{"formula": "O4Se6Si5", "sg": "C2221, no. 20", "xc": "ML-DFT (LDA)", "total (electronic + ionic) dielectric constant": 4.66}
{"formula": "AgBiK2O6", "sg": "I4/m, no. 87", "xc": "ML-DFT (r2SCAN)", "total (electronic + ionic) dielectric constant": 18.3}
{"formula": "CoNa2S10Si4", "sg": "P-1, no. 2", "xc": "ML-r2SCAN+U and HSE06", "total (electronic + ionic) dielectric constant": 7.8}
{"formula": "As4CdMgSi2", "sg": "Pc, no. 7", "xc": "ML-HSEsol", "total (electronic + ionic) dielectric constant": 11.2}